Estimated by a model fitted to DFT

4H-SiC, Bi on Si's site next to Ge on Si's site
functional: ML-HSE06
binding energy (positive if they attract) (Bi_Si(+1) + Ge_Si(0) → Bi_Si–Ge_Si(+1)): -0.06 eV

rutile TiO2, first-neighbour pair formed by substitutional B on the Ti site and Cl at a site normally held by O
functional: ML-estimated HSE06
binding energy (positive if they attract) (between neutral defects): 3.83 eV

zinc-blende GaAs, Br on the As sublattice paired with N at a site normally held by As at nearest-neighbour distance
functional: ML-predicted HSE06
remark: shallow levels aren't counted
position of the +2/0 level above the VBM: 0.97 eV

antiferrodistortive SrTiO3, H_i interstitial beside a B atom occupying a Ti site
functional: estimated HSE06
binding energy when E_F lies at mid-gap: 0.58 eV